Values estimated by a neural network for possibly hypothetical materials.

[ML-r2SCAN+rVV10 with HSE06 band edges] Pm-3m Ca3BiN(110)/P4mm BaTiO3(110) interface: valence offset (film less substrate) = 3.63 eV
[ML-r²SCAN] NiCo2Se4 (space group No. 227): resistivity at 300 K = 50 μΩ cm
[ML-HSE06] Ag5F7 (space group No. 2): estimated band gap = 0.70 eV
[an ML model of the study of adsorption in HSE06+D4 (starting from r2SCAN+rVV10's structures)] LaCaIrAs2 (space group P4/nmm), (110) surface: adsorption energy of C by HSE06+D4 = 2.66 eV
[ML-r²SCAN] BaLaPt (space group No. 62) (remark: without LO-TO splitting): highest zone-center phonon = 123 cm-1
[ML-r2SCAN+rVV10 with HSE06 band edges] interface between CuAu(101) and SrO(110): electron barrier = 2.11 eV
[ML-r²SCAN] CdTe(001) covered by Cr3Ge: interface energy = 1.66 J/m²
[ML-r2SCAN+rVV10] bilayer Au2S (remark: this method failed a lab check): work of separation = 0.357 J/m²
[ML-r2SCAN+U] Ag3VF6 (space group Pna21): shear modulus = 9.6 GPa
[ML-r²SCAN] Ca3Rh2Zn3 (010) surface (space group No. 63): surface energy = 0.67 J/m2
[ML-r²SCAN] K2TaO2F3 (space group No. 62): hole mass = 4.6 m_e
[ML-r²SCAN] Mg4Zn2CoSbP5 (space group P21): hole mass = 0.89 m_e
[ML-HSE06] TlSrIO6 (space group P312): estimated band gap = 3.26 eV
[ML-r2SCAN+rVV10] Na9Sc3PbI2Cl18 (011) surface (space group No. 1): surface energy = 0.27 J/m2
[ML-r2SCAN+rVV10] amorphous Te-As-Ge-P (29 at.% As, 25 at.% Ge and 5 at.% P, balance Te) (remark: a learned potential made the glass): density = 5.15 g/cm³
[ML-r2SCAN with HSE06 band edges] BPO4 (space group I-4), Ge on B's site, in the growth that favours it most (remark: further charges may be stable): formation energy with Fermi level in mid gap = 1.97 eV
[ML-r2SCAN+rVV10 with HSE06 band edges] monolayer Bi2Te3 on Nb(110) (remark: this method failed a lab check): electron barrier = -0.62 eV
[ML-r²SCAN] Co7Ni2Al (space group No. 123): estimated band gap = 0.00 eV
[ML-r2SCAN+rVV10 with HSE06 band edges] interface between Pd(001) and Li3PO4(110): electron barrier = 5.02 eV
[ML-r2SCAN+D3] amorphous Se-Si (33 at.% Si, balance Se) (remark: a learned potential made the glass): estimated gap without tail states = 2.42 eV
[ML-DD-RSH-CAM] tetragonal NaBH4 (space group No. 137), B(i) (remark: further charges may be stable): transition level above valence band (0/-1) = 7.63 eV
[ML-r2SCAN+rVV10] P (space group No. 64), dilute B(P): heat of solution from its element = 0.88 eV
[ML-r2SCAN+rVV10] RuSe2O6F2 (space group R-3m): bulk modulus = 32.8 GPa
[ML-r2SCAN+rVV10] amorphous Zr51Al42Ta7 oxide (remark: a learned potential made the glass): formation energy = -3.44 eV/atom
[ML-r²SCAN] Si5H9 (112) surface (space group No. 107): ionization potential = 6.01 eV
[ML-r2SCAN+rVV10 with HSE06 band edges] interface between CuPd(110) and TiO2-terminated BaTiO3(001): electron barrier = 0.25 eV
[ML-r²SCAN] K2Sn4O9 (space group No. 12): mean lattice thermal conductivity with one isotope of each element at 300 K by the Boltzmann equation in r2SCAN = 3.09 W/(m K)
[ML-r²SCAN] TiTa3B8 (space group No. 191): formation energy = -0.82 eV/atom
[ML-r²SCAN] Sc4Mg3Sn (space group No. 144): formation energy = -0.22 eV/atom
[ML-r²SCAN] amorphous Si62B28Ba10 oxynitride with 55% N (remark: a learned potential made the glass): static dielectric constant = 7.08
[ML-r²SCAN] MgHfWO6 (space group No. 146), T = 300 K: isotopically pure lattice thermal conductivity = 6.3 W/(m K)
[ML-r²SCAN] amorphous SiO2/HfO2 gate stack with 75% Ge–25% Sn oxide dipole layer (remark: a learned potential made the glass; this method failed a lab check; the HfO2 is largely crystalline): threshold shift = -0.081 V